Machine-learning estimates (not calculations)

With ML-r²SCAN, we obtain for the a-HfO$_{2}$/crystalline PbC interface (remark: a learned potential made the glass) a work of adhesion W$_{ad}$ for rigid separation of 0.71 J/m^2. Calculations on the a-HfSiO$_{4}$/crystalline HfTaN$_{2}$ interface with ML-r²SCAN (remark: a learned potential made the glass) yield a work of adhesion W$_{ad}$ for rigid separation of 0.79 J/m^2. Calculations on Hf3Ru on amorphous ZrO2 with ML-r²SCAN (remark: a learned potential made the glass) yield a work of adhesion W$_{ad}$ for rigid separation of 4.09 J/m^2. With ML-r²SCAN, we obtain for Pt3Ba on amorphous HfSiO4 (remark: a learned potential made the glass) a work of adhesion W$_{ad}$ for rigid separation of 1.24 J/m^2. With ML-r²SCAN, we obtain for the a-SiO$_{2}$/Tc$_{3}$Sc interface (remark: a learned potential made the glass) a work of adhesion W$_{ad}$ for rigid separation of 2.53 J/m^2. Calculations on NbW on amorphous HfSiO4 with ML-r²SCAN (remark: a learned potential made the glass) yield a work of adhesion W$_{ad}$ for rigid separation of 2.02 J/m^2. With ML-r²SCAN, we obtain for crystalline Zr3CaC4 on amorphous HfO2 (remark: a learned potential made the glass) a work of adhesion W$_{ad}$ for rigid separation of 3.26 J/m^2. With ML-r²SCAN, we obtain for the a-Al$_{2}$O$_{3}$/In$_{3}$Hf interface (remark: a learned potential made the glass) a work of adhesion W$_{ad}$ for rigid separation of 0.63 J/m^2. With ML-r²SCAN, we obtain for the a-Al$_{2}$O$_{3}$/crystalline Zr interface (remark: a learned potential made the glass) a work of adhesion W$_{ad}$ for rigid separation of 3.96 J/m^2. Calculations on the a-ZrO$_{2}$/Tc$_{3}$Pt interface with ML-r²SCAN (remark: a learned potential made the glass) yield a work of adhesion W$_{ad}$ for rigid separation of 2.48 J/m^2. With ML-r²SCAN, we obtain for the a-ZrO$_{2}$/crystalline Co$_{3}$Lu interface, interfacial oxygen 2 nm⁻² (remark: a learned potential made the glass) a work of adhesion W$_{ad}$ for rigid separation of 3.89 J/m^2. With ML-r²SCAN, we obtain for crystalline Zr3WC4 on amorphous HfO2 (remark: a learned potential made the glass) a work of adhesion W$_{ad}$ for rigid separation of 1.79 J/m^2. With ML-r²SCAN, we obtain for the a-HfO$_{2}$/crystalline Pd interface (remark: a learned potential made the glass) a work of adhesion W$_{ad}$ for rigid separation of 1.11 J/m^2. With ML-r²SCAN, we obtain for the a-HfO$_{2}$/crystalline MgAlN$_{2}$ interface (remark: a learned potential made the glass) a work of adhesion W$_{ad}$ for rigid separation of 3.14 J/m^2. With ML-r²SCAN, we obtain for the a-HfO$_{2}$/MgW interface (remark: a learned potential made the glass) a work of adhesion W$_{ad}$ for rigid separation of 2.02 J/m^2. With ML-r²SCAN, we obtain for the a-ZrO$_{2}$/crystalline TaZr interface, interfacial oxygen 7 nm⁻² (remark: a learned potential made the glass) a work of adhesion W$_{ad}$ for rigid separation of 3.00 J/m^2. With ML-r²SCAN, we obtain for the a-SiO$_{2}$/Pt$_{3}$Ir interface (remark: a learned potential made the glass) a work of adhesion W$_{ad}$ for rigid separation of 0.41 J/m^2. Calculations on the a-ZrO$_{2}$/Al$_{3}$Ga interface with ML-r²SCAN (remark: a learned potential made the glass) yield a work of adhesion W$_{ad}$ for rigid separation of 1.99 J/m^2. With ML-r²SCAN, we obtain for crystalline Zr3RuN4 on amorphous ZrO2 with 7 O/nm² between them (remark: a learned potential made the glass) a work of adhesion W$_{ad}$ for rigid separation of 4.76 J/m^2. With ML-r²SCAN, we obtain for the a-SiO$_{2}$/CdSi interface (remark: a learned potential made the glass) a work of adhesion W$_{ad}$ for rigid separation of 0.31 J/m^2. With ML-r²SCAN, we obtain for the a-HfO$_{2}$/Bi$_{3}$Sr interface, interfacial oxygen 7 nm⁻² (remark: a learned potential made the glass) a work of adhesion W$_{ad}$ for rigid separation of 2.99 J/m^2. With ML-r²SCAN, we obtain for crystalline TiWN2 on amorphous HfO2 with 4.5 O/nm² between them (remark: a learned potential made the glass) a work of adhesion W$_{ad}$ for rigid separation of 4.66 J/m^2. Calculations on the a-HfO$_{2}$/Co$_{3}$La interface with ML-r²SCAN (remark: a learned potential made the glass) yield a work of adhesion W$_{ad}$ for rigid separation of 2.52 J/m^2. Calculations on crystalline Mo3AgN4 on an a-ZrO2 substrate with ML-r²SCAN (remark: a learned potential made the glass) yield a work of adhesion W$_{ad}$ for rigid separation of 1.93 J/m^2.